formula & space group & functional & plasma frequency ω$_{p}$ [eV] \\
\hline
AlSnPt$_{6}$Rh$_{2}$ & P4$_{2}$/mnm, tetragonal & ML-r2SCAN & 3.61 \\
BaPtAg2In4 & R-3m & ML-r2SCAN & 4.89 \\
CaErPdSn$_{2}$ & C2/m, monoclinic & ML-r2SCAN & 2.96 \\
Ba$_{3}$Eu$_{4}$Sc$_{3}$Cd$_{4}$ & Imm2, orthorhombic & ML-r2SCAN+rVV10 & 1.31 \\
Mg3Pd2Zn3 & Cmcm & ML-r2SCAN & 5.66 \\
NbW$_{6}$Mo & Cmmm, orthorhombic & ML-r2SCAN & 6.82 \\
ScAu$_{4}$Ga$_{3}$ & R$\bar{3}$m, rhombohedral & ML-r2SCAN & 5.72 \\
In$_{6}$Ni$_{7}$Al$_{16}$ & P$\bar{1}$, triclinic & ML-r2SCAN & 3.98 \\